Approximate values from a learned model for materials that may not exist

Calculations on amorphous As24Ge26Se50 with ML-r2SCAN meta-GGA (remark: a learned potential made the glass) yield a static dielectric constant of 11.6.
Calculations on the a-Y0.9Ti0.1O1.55/InAs interface with ML-r2SCAN with hybrid band edges (remark: a learned potential made the glass; this method failed a lab check) yield an electron barrier of 3.20 eV.
Calculations on Cu2BaZn (Fm-3m) with ML-r2SCAN, from the Fermi surface yield a mean plasma frequency of 5.42 eV.
Calculations on C3 Cl2 Mg4 N6 (P-3m1) with ML-HSE06 hybrid DFT yield a predicted band gap of 5.09 eV.